In place of calculations or measurements, all entries below give a machine-learned model's estimate of what the named method would yield. Some random noise has been added.

The ML-estimated HSE Eb for neutral pair from neutral constituents (positive = bound) for N on Te's site next to interstitial Cu in zinc-blende CdTe (F-43m) is 1.69 eV.
Going by ML-estimated HSE, the cumulative binding energy for the dopant-decorated vacancy GeAs3V in diamond cubic Si (remark: all defects neutral) should be 5.4 eV.
Modelling the Mg_In–Zrᵢ pair in InGaZnO₄ (P2/m, No. 10, long-range-ordered alloy) with ML-estimated HSE, one finds that the E_bind (energy released on pairing) for neutral defects is about 3.8 eV.
For the bulk-to-interface transfer energy (dopant energy at the best interface site minus that in the semiconductor) for substitutional Sb at the buried interface of NbCrN-covered Si(001) (remark: an idealized interface), the ML-estimated r²SCAN value is about -1.1 eV.
In the ML-estimated HSE description of Cl on Ge's site next to Pd on Ge's site in diamond-cubic Ge (Fd-3m), the pairing energy (neutral defects, energy released on pairing) is about 2.01 eV.
The ML-estimated HSE functional places the complex binding energy for neutral defects (> 0 is attractive) for a vacancy on the O sublattice next to a Re atom occupying a Zr lattice site in zircon (ZrSiO4) at 3.1 eV.
For the trap binding energy (last interstitial only, all species neutral, positive if trapped) for an extra Au atom between lattice sites trapped by a dopant-vacancy complex of composition B4V in diamond-cubic Ge, the ML-estimated HSE value is 4.11 eV.
With the ML-estimated r²SCAN+rVV10 functional, the relaxed separation work for W2C(101) covered first with S impurities at 4.7e14 cm⁻² and then with Tl(0001) (remark: this method has passed no lab check, and failed one on pairs that react) works out to 1.10 J/m^2.
The total binding energy (energy released on assembling the neutral cluster from isolated neutral defects) obtained with ML-estimated HSE for the vacancy-dopant cluster Sb2CV in diamond cubic Si (Fd-3m) is 3.55 eV.
The best-site segregation energy that ML-estimated r²SCAN assigns to Be occupying one Si site sitting between the PdSn4 film and the Si(110) surface (remark: an idealized interface) is -1.2 eV.
With the ML-estimated r²SCAN+rVV10 functional, the relaxed work of separation for the Ag(001)/HfC(001) boundary decorated with P at 0.38 monolayer coverage (remark: this method has passed no lab check, and failed one on pairs that react) works out to about 1.33 J/m^2.
The entry for the Na_i–Mo_i complex in cubic Y2O3 (Ia-3, #206) records the ML-estimated HSE binding energy (positive if they attract) (between neutral defects) as 0.5 eV.
